Estimates only: a machine-learned model predicted what each named method would give, and no value below is a calculation or measurement. Some random noise has been added.

If you need the binding energy (neutral defects, > 0 is attractive) for As incorporated on the Si sublattice complexed with Sr incorporated on the Si sublattice in zinc-blende Si0.5Ge0.5 (chemically ordered alloy), surrogate HSE06 gives 1.52 eV.
Our surrogate HSE06 estimate of the association energy (neutral defects, energy released on pairing) for the Y_Si–Ti_i center in Si-I is 2.2 eV.
Surrogate HSE06 predicts the Eb for neutral defects (energy cost of separating the pair) for a complex of Pt on a lattice site and a Mn interstitial (Pt(Si)–Mn(i)) in elemental silicon-I to be about 1.8 eV.
What does surrogate HSE06 give for the total neutral-cluster binding energy of a vacant site bordered by one Sb and two Bi in substitutional positions in silicon-I? about 5.4 eV.
For a system consisting of H in an interstitial position neighboring a B-for-Ge substitution in zinc blende Si₀.₅Ge₀.₅ (modeled as an ordered alloy), the surrogate HSE06 binding energy of the complex for neutral defects (positive means attraction) is about 1.8 eV.
Evaluating the interstitial trapping energy for the Ta_i defect attached to the vacancy-dopant cluster Zn2V in Si-I (remark: all defects neutral) with surrogate HSE06 gives 2.3 eV.
Surrogate HSE06 | the complex formed by a substitutional B dopant and a substitutional F dopant in α-germanium | association energy (neutral pair from neutral constituents, positive if bound) | 0.78 eV
The table lists the surrogate HSE06 E_b (> 0 is attractive) for neutral defects for the Ta_i–Pt_Ge pair in α-Ge as 1.9 eV.
